Rough figures, taken from calculations and perturbed at random.

Approximate r²SCAN with HSE06 band edges puts the E_F − E_v at the interface for NbSi2 on a diamond(111) substrate (remark: this method failed its lab check) at 1.19 eV.
We report the approximate DFT-HSE06 energy of segregation to the interface from within GaAs for Cu as an interstitial at the interface of AlAs on GaAs(001) (1.56×10¹⁴ per cm²) as about -0.10 eV.
In approximate PBE0, the association energy (positive = bound) for C_{O}^+ + Vac_{O}^2+ → (C_{O}–Vac_{O})^3+ associated with the C–vacancy complex (C_{O}–Vac_{O}) in polar orthorhombic hafnium oxide (Pca2_1) is 1.20 eV.
Approximate DFT-r2SCAN puts the transition level (2-/0) above E_v for the C–Cl complex (C_{Al}–Cl_{O}) in α-alumina (R-3c) (remark: C_Al–Cl_O(-2) can rearrange into a lower defect; C_Al–Cl_O(-2) has rearranged away from the named sites; C_Al–Cl_O can rearrange into a lower defect) at 4.3 eV.
Estimated unrelaxed W_sep for InSe monolayer/TiN(110) (remark: the sheet didn't stay whole) (approximate r²SCAN+rVV10): about 1.7 J/m2.
For the monoclinic HfSe3(101)/tetragonal Pr2O2Te(101) heterojunction (remark: 4f levels left out), approximate r²SCAN+rVV10 with HSE06 band edges gives the conduction band lineup (HfSe3 measured from Pr2O2Te) as -1.9 eV.
Turning to the Al–vacancy pair moving on the Zr sublattice in monoclinic zirconia (-5 charge state) (remark: The guest and the vacancy have formal charges of one sign, so they may repel, and be kept together only by the definition), the approximate DFT-HSE06 highest transition-state energy among solute hops amounts to 1.09 eV.
Using approximate DFT-HSE06, we find that the energy difference ΔE (P site in the 2nd In0.5Ga0.5P atomic plane minus main interfacial site) for O replacing As or P at the interface of In0.5Ga0.5P grown on GaAs(001) (1.56×10¹⁴ per cm²) is about 0.00 eV.
With approximate DFT-r2SCAN, the 2D migration barrier in the (0 0 1) plane for P hopping between interstitial positions in rhombohedral yttrium oxyfluoride (+5 charge state) (remark: r2SCAN's barrier changed by -0.77 eV from the smaller supercell to the larger, so it may not be converged in the cell's size; In r2SCAN another form that isn't compact lies up to 0.1 eV below the one that the barrier counts from; In r2SCAN the search met a form with two or more host atoms on other elements' sites, 4.0 eV under the path's top; The r2SCAN search in 96 sites also met a path whose top is at only about 1.8 eV; The lowest form's or the saddle's largest moves, in the smaller cell and then in HSE06, add up to over 0.8 Å, so HSE06's value is less sure) is 2.6 eV.
In the case of the N–Si complex (N_{B}–Si_{B}) in hexagonal boron nitride, the double donor level (+/2+) below E_c from approximate DFT-HSE06 is about 4.60 eV.
The approximate r²SCAN+rVV10 with HSE06 band edges data give the conduction band lineup (WSeS measured from PtSe2) for WSeS/PtSe2 bilayer as about -0.12 eV.
For Al replacing Ga or In at the interface of In0.5Ga0.5P grown on GaAs(001) (0.78×10¹⁴ per cm²), we find the approximate DFT-r2SCAN energy of segregation to the interface from within GaAs to be about -0.13 eV.
